These calculated values have been blurred a little, so none is exact

## germanium, In substitutional complexed with an In substitutional
approximate HSE06 results
binding energy (positive if they attract) (In_Ge(-1) + In_Ge(-1) → In_Ge–In_Ge(-2)): -1.1 eV

## GaP (space group F-43m), Sn migration by the interstitial mechanism, zinc-blende, charge +2
approximate r2SCAN results
migration barrier (in all three dimensions): 0.64 eV

## aluminum arsenide, interstitial H atom complexed with an As-site vacancy
approximate HSE06 results
transition level above valence band (0/-1): 1.73 eV

## theta-alumina, N atom occupying an O lattice site complexed with a Mg atom occupying an Al lattice site
approximate HSE06 results
binding energy (positive if they attract) (Mg_Al(0) + N_O(+2) → Mg_Al–N_O(+2)): 1.23 eV

## hexagonal lanthanum oxide, O-site vacancy complexed with an O-site vacancy
approximate HSE06 results
binding energy (positive if they attract) (v_O(-2) + v_O(0) → v_O–v_O(-2)): 0.2 eV

## rutile (titanium dioxide), interstitial H atom complexed with a Nb atom occupying a Ti lattice site
approximate HSE06 results
remark: sensitive to the host's soft mode
binding energy (positive if they attract) (Nb_Ti(0) + H_i(0) → Nb_Ti–H_i(0)): 0.2 eV

## β-Ga2O3 (space group C2/m), Al on Ga's site next to C on O's site
approximate HSE06 results
remark: Al_Ga–C_O(+4) has rearranged away from the named sites
binding energy (positive if they attract) (Fermi level at mid-gap): 0 eV

## GeO2 (space group P42/mnm), Au migration by the interstitial mechanism, rutile, charge +1
approximate r2SCAN results
migration barrier (along [0 0 1]): 0.27 eV

## beta-silicon nitride, C atom occupying a Si lattice site complexed with a B atom occupying a Si lattice site
approximate HSE06 results
binding energy (positive if they attract) (B_Si(0) + C_Si(0) → B_Si–C_Si(0)): 0.47 eV

## zinc telluride, interstitial Ta (Ta_i) diffusion, charge state +1, unpaired electrons: 2
approximate r2SCAN results
remark: The search reached its limit of time before it had tried every likely hop, so a lower path is likelier than usual
migration barrier (in all three dimensions): 1.43 eV

## ordered Hf0.5Zr0.5O2 (space group Pc), Y atom occupying a Hf lattice site complexed with a Ga atom occupying a Hf lattice site, alloy with ordered site occupancy
approximate HSE06 results
remark: the host may rearrange around Ga_Hf–Y_Hf(+2); the host may rearrange around Ga_Hf–Y_Hf(+1)
transition level below conduction band (+2/+1): 5.24 eV

## silicon, interstitial Cu atom complexed with an In substitutional
approximate HSE06 results
remark: at or just beyond a band edge in HSE06
transition level below conduction band (+1/0): 0.71 eV

## baddeleyite-type hafnium oxide, S atom occupying an O lattice site complexed with a La atom occupying a Hf lattice site
approximate HSE06 results
remark: the host may rearrange around La_Hf–S_O(+7); La_Hf–S_O(+7) may not be converged; La_Hf–S_O(+5) may not be converged; the host may rearrange around La_Hf–S_O(+5); a level of La_Hf–S_O may be missing
transition level above valence band (+7/+5): 0.47 eV

## gallium nitride, Si atom occupying a Ga lattice site complexed with a F atom occupying a N lattice site
approximate HSE06 results
transition level above valence band (+3/+1): 2.36 eV

## cadmium telluride, interstitial Mo (Mo_i) diffusion, charge state +1, unpaired electrons: 5
approximate r2SCAN results
migration barrier (in all three dimensions): 0.35 eV

## molybdenum, Mg–vacancy pair moving on the Mo sublattice
approximate r2SCAN results
migration barrier (in all three dimensions): 1.89 eV

## wurtzite AlN (space group P63mc), Ge on Al's site next to a vacancy of Al
approximate HSE06 results
transition level above valence band (+1/0): 1.07 eV

## hexagonal boron nitride (space group P6_3/mmc), interstitial Ti (Ti_i) diffusion, charge state +2, unpaired electrons: 2
approximate r2SCAN results
migration barrier (within the (0 0 1) plane): 0.61 eV

## zinc-blende Si0.5Ge0.5 (space group F-43m), Si-site vacancy complexed with a Ge-site vacancy, alloy with ordered site occupancy
approximate HSE06 results
remark: v_Ge–v_Si can rearrange into a lower defect; v_Ge(0) can rearrange into a lower defect
binding energy (positive if they attract) (v_Ge(0) + v_Si(-1) → v_Ge–v_Si(-1)): 1.93 eV

## CuAu-I ordered InGaAs2 (space group P-4m2), S on As's site next to S on As's site, an ordered alloy
approximate HSE06 results
binding energy (positive if they attract) (between neutral defects): -0.54 eV

## low quartz (silica), S atom occupying an O lattice site complexed with a Ge atom occupying a Si lattice site
approximate HSE06 results
binding energy (positive if they attract) (Ge_Si(0) + S_O(+1) → Ge_Si–S_O(+1)): 0.51 eV

## indium phosphide, S–vacancy pair moving on the P sublattice, charge state 0
approximate r2SCAN results
migration barrier (in all three dimensions): 1.86 eV

## 4H-silicon carbide (space group P6_3mc), Bi–vacancy pair moving on the Si sublattice, charge state -2, unpaired electrons: 1
approximate r2SCAN results
migration barrier (within the (0 0 1) plane): 2.81 eV

## zircon-type ZrSiO4 (space group I4_1/amd), interstitial K (K_i) diffusion, charge state +1
approximate HSE06 results
migration barrier (along [0 0 1]): 0.11 eV